Machine-learning estimates, not calculations

[surrogate r2SCAN+rVV10] hexagonal C(0001) deposited on t-HfO2(101) (remark: this method failed a lab check: work of separation): ideal work of separation (W_sep) = 0.4 J/m²
[surrogate r2SCAN+rVV10] hexagonal Co(0001) deposited on YPt3(100): ideal work of separation (W_sep) = 3.9 J/m²
[surrogate r2SCAN+rVV10] LaPd3(111) deposited on Mg4Ta2O9(0001) (remark: this method failed a lab check: work of separation): ideal work of separation (W_sep) = 1.3 J/m²
[surrogate r2SCAN+rVV10] HfTe2(0001) deposited on Ag2BaS2(0001) (remark: this method failed a lab check: work of separation): ideal work of separation (W_sep) = 0.5 J/m²
[surrogate r2SCAN+rVV10] Ti8C5(01-12) deposited on ZnGa2Te4(001) (remark: this method failed a lab check: work of separation): ideal work of separation (W_sep) = 1.9 J/m²
[surrogate r2SCAN+rVV10] TiB2(0001) deposited on ZnTiO3(0001) (remark: this method failed a lab check: work of separation): ideal work of separation (W_sep) = 3.2 J/m²
[surrogate r2SCAN+rVV10] MnGa(001) deposited on ZnAl2O4(110) (remark: this method failed a lab check: work of separation): ideal work of separation (W_sep) = 2.1 J/m²
[surrogate r2SCAN+rVV10] ScAl3(111) deposited on β-Co(111): ideal work of separation (W_sep) = 3.6 J/m²
[surrogate r2SCAN+rVV10] NaAlF4(010) deposited on Dy2O3(110): ideal work of separation (W_sep) = 1.4 J/m²
[surrogate r2SCAN+rVV10] ZrTe5(010) deposited on Bi(0001): ideal work of separation (W_sep) = 0.3 J/m²
[surrogate r2SCAN+rVV10] P6222 NbGe2(0001) on Pnma Ca2Ge(100) (remark: this method failed a lab check: work of separation): ideal work of separation (W_sep) = 1.5 J/m²
[surrogate r2SCAN+rVV10] Sr(001)/V-terminated 211 MAX-structured V2AlC(0001) interface (remark: this method has passed no lab check, and failed one on pairs that react): separation work = 1.8 J/m²
[surrogate r2SCAN+rVV10] Cmc21 Ag2GeS3(010) on P63mc ZnO(0001)B: ideal work of separation (W_sep) = 1.1 J/m²
[surrogate r2SCAN+rVV10] Ni3P(101) deposited on Bi(01-12): ideal work of separation (W_sep) = 1.8 J/m²
[surrogate r2SCAN+rVV10] HfH2(101) deposited on CoGa3(111): ideal work of separation (W_sep) = 2.3 J/m²
[surrogate r2SCAN+rVV10] Rh(100) deposited on Ir2P(100): ideal work of separation (W_sep) = 6 J/m²
[surrogate r2SCAN+rVV10] CuPd(110)/rutile-structured RuO2(110) interface (remark: this method has passed no lab check, and failed one on pairs that react): separation work = 1.8 J/m²
[surrogate r2SCAN+rVV10] ScAl3(111) deposited on CeO2(111) (remark: this method failed a lab check: work of separation): ideal work of separation (W_sep) = 1.9 J/m²
[surrogate r2SCAN+rVV10] Cu(001)/SiO2(001) (α-cristobalite type) interface (remark: this method failed a lab check: a work of adhesion's change between two substrates): separation work = 1.6 J/m²
[surrogate r2SCAN+rVV10] HfMo2(111) deposited on Nb6C5(11-1): ideal work of separation (W_sep) = 4.3 J/m²
[surrogate r2SCAN+rVV10] Hf(0001) deposited on CrB4(100): ideal work of separation (W_sep) = 5.9 J/m²
[surrogate r2SCAN+rVV10] Ti3AlN(100) deposited on body-centered cubic W(110): ideal work of separation (W_sep) = 4.2 J/m²
[surrogate r2SCAN+rVV10] CoPt(100) deposited on HoRh(110): ideal work of separation (W_sep) = 4 J/m²
[surrogate r2SCAN+rVV10] MgCu2(110) deposited on Mo3Ga(110): ideal work of separation (W_sep) = 4.8 J/m²